Within ML-r2SCAN meta-GGA, NaBaGa3N4 (space group P2/m) is found to have a phonon cut-off frequency ν_max of 719 cm⁻¹.